Estimates, from a fitted model

# ML-estimated mean atomic volume [Å³]
SnCe₂NiS₅ = 21.6
Mn3AgH24CuS4O24 = 9.58
Zn3H16C3Se4N2S14 = 16.48
AlLu3N = 19.65
Ga₄Cd₁₁As₄F₁₆ = 16.76
Rb₆Be₄C₆O₁₉ = 14.59
Yb4H6Ru = 13.34
Co₈Ge = 11.41
AgTe₂S₂NO₄F₆ = 16.42
N10H7F2MnO2 = 10.30
CuB32O8Cl16 = 15.20
zinc hexafluorogermanate (ZnGeF₆) = 12.07
Yb₃RuC₄ = 13.66
Ho2CdO4 = 14.69
P4/mmm Ho₅Al₁₇Fe₄Ge₆ = 17.50
Mg2Li2SrSi2 = 21.2